Neural-network predictions for real and hypothetical materials (not first-principles results)

Compound, Functional, Remark, Result
a-Ge₅₀Te₁₃Se₃₇, ML-r²SCAN with HSE06's shift, a learned potential made the glass; this method failed a lab check, predicted Tauc-plot optical bandgap 0.64 eV
amorphous Co₅₄Fe₃₀Hf₆B₁₀ alloy, ML-r2SCAN, a learned potential made the glass, dens. 8.90 g/cm3